Properties predicted by machine learning for materials that may not exist (not simulated directly):

Calculations on PdTa3 [Pm-3n] with ML-r2SCAN, quasi-harmonic to first order yield a mean linear thermal expansion coefficient at 300 K from r2SCAN of 6.2 10⁻⁶/K.
Calculations on Ni4CuO5 [P2/c] with ML-r²SCAN yield a direction-averaged coefficient of linear thermal expansion (CLTE) at 300 K of 10.2 10⁻⁶/K.
With ML-r2SCAN, quasi-harmonic to first order, we obtain for Sn6Au5Ag [C2/m] a mean linear thermal expansion coefficient at 300 K from r2SCAN of 18.0 10⁻⁶/K.
With ML-r2SCAN, quasi-harmonic to first order, we obtain for AgPdLa3 [P-1] a mean linear thermal expansion coefficient at 300 K from r2SCAN of 11.8 10⁻⁶/K.
Calculations on Sc2HgSe4 [Fd-3m] with ML-r2SCAN, quasi-harmonic to first order yield a mean linear thermal expansion coefficient at 300 K from r2SCAN of 9.1 10⁻⁶/K.
Calculations on YTa4Se8 [Fddd] with ML-r2SCAN, quasi-harmonic to first order yield a mean linear thermal expansion coefficient at 300 K from r2SCAN of 9.2 10⁻⁶/K.
Calculations on ErSI [P2_1/c] with ML-r2SCAN+rVV10, quasi-harmonic to first order yield a mean linear thermal expansion coefficient at 300 K from r2SCAN of 14.1 10⁻⁶/K.
Calculations on SbOBr [P2_1/c] with ML-r²SCAN yield a direction-averaged coefficient of linear thermal expansion (CLTE) at 300 K of 23.6 10⁻⁶/K.
Calculations on Sc2SiO5 [I4_1/amd] with ML-r²SCAN yield a direction-averaged coefficient of linear thermal expansion (CLTE) at 300 K of 4.8 10⁻⁶/K.
With ML-r2SCAN, quasi-harmonic to first order, we obtain for NiCo3Ge4 [R3] a mean linear thermal expansion coefficient at 300 K from r2SCAN of 13.5 10⁻⁶/K.
With ML-r2SCAN+rVV10, we obtain for Zn4Mg4Te7S [P2_1/m] a direction-averaged coefficient of linear thermal expansion (CLTE) at 300 K of 6.7 10⁻⁶/K.
With ML-r²SCAN, we obtain for Ba3Bi2O6 [I4/mmm] a direction-averaged coefficient of linear thermal expansion (CLTE) at 300 K of 15.3 10⁻⁶/K.
With ML-r2SCAN, quasi-harmonic to first order, we obtain for Ni3Y4Sb [Pmm2] a mean linear thermal expansion coefficient at 300 K from r2SCAN of 12.2 10⁻⁶/K.
With ML-r²SCAN, we obtain for Sr3CaTa2N6 [R3m] a direction-averaged coefficient of linear thermal expansion (CLTE) at 300 K of 9.7 10⁻⁶/K.
With ML-r²SCAN, we obtain for Cs3CdVSe5 [P-1] a direction-averaged coefficient of linear thermal expansion (CLTE) at 300 K of 29.1 10⁻⁶/K.
Calculations on PaLuCeO6 [Imm2] with ML-r2SCAN, quasi-harmonic to first order yield a mean linear thermal expansion coefficient at 300 K from r2SCAN of 9.4 10⁻⁶/K.
With ML-r2SCAN+rVV10, quasi-harmonic to first order, we obtain for GaLiGe2Si5As2 [P1] a mean linear thermal expansion coefficient at 300 K from r2SCAN of 6.4 10⁻⁶/K.
With ML-r2SCAN, quasi-harmonic to first order, we obtain for Zn2GeSiAs4 [I-4] a mean linear thermal expansion coefficient at 300 K from r2SCAN of 6.9 10⁻⁶/K.
Calculations on RhAlTaZr2Sr3 [P4/mmm] with ML-r2SCAN, quasi-harmonic to first order yield a mean linear thermal expansion coefficient at 300 K from r2SCAN of 11.1 10⁻⁶/K.
Calculations on Nb5Al6 [Cmmm] with ML-r2SCAN, quasi-harmonic to first order yield a mean linear thermal expansion coefficient at 300 K from r2SCAN of 7.9 10⁻⁶/K.
Calculations on Be3Mn16Si8 [P4_2/n] with ML-r2SCAN, quasi-harmonic to first order yield a mean linear thermal expansion coefficient at 300 K from r2SCAN of 12.8 10⁻⁶/K.
Calculations on InY2CaGe5 [P-6] with ML-r2SCAN, quasi-harmonic to first order yield a mean linear thermal expansion coefficient at 300 K from r2SCAN of 16.6 10⁻⁶/K.
With ML-r²SCAN, we obtain for GaIn3Hf4 [Cmcm] a direction-averaged coefficient of linear thermal expansion (CLTE) at 300 K of 10.1 10⁻⁶/K.
Calculations on Nb5Sr2NaO10 [Pmc2_1] with ML-r2SCAN, quasi-harmonic to first order yield a mean linear thermal expansion coefficient at 300 K from r2SCAN of 7.1 10⁻⁶/K.
With ML-r2SCAN+U, we obtain for Mo2CNO7 [I-4m2] a direction-averaged coefficient of linear thermal expansion (CLTE) at 300 K of 4.4 10⁻⁶/K.
With ML-r2SCAN, quasi-harmonic to first order, we obtain for Fe4TaSi [P-6m2] a mean linear thermal expansion coefficient at 300 K from r2SCAN of 8.5 10⁻⁶/K.
With ML-r2SCAN, quasi-harmonic to first order, we obtain for Cr2BaK2O8 [R-3m] a mean linear thermal expansion coefficient at 300 K from r2SCAN of 22.3 10⁻⁶/K.
Calculations on Re3AlO12 [P-4] with ML-r²SCAN yield a direction-averaged coefficient of linear thermal expansion (CLTE) at 300 K of 18.1 10⁻⁶/K.
Calculations on Hf2Sr3O7 [I4/mmm] with ML-r2SCAN, quasi-harmonic to first order yield a mean linear thermal expansion coefficient at 300 K from r2SCAN of 8.7 10⁻⁶/K.
Calculations on SeCuAs [P6_3/mmc] with ML-r²SCAN yield a direction-averaged coefficient of linear thermal expansion (CLTE) at 300 K of 11.1 10⁻⁶/K.
With ML-r2SCAN+U, we obtain for NiRa3O4 [R-3] a direction-averaged coefficient of linear thermal expansion (CLTE) at 300 K of 16.1 10⁻⁶/K.
With ML-r2SCAN, quasi-harmonic to first order, we obtain for Pd5Cu5AlTiO8 [R-3m] a mean linear thermal expansion coefficient at 300 K from r2SCAN of 5.1 10⁻⁶/K.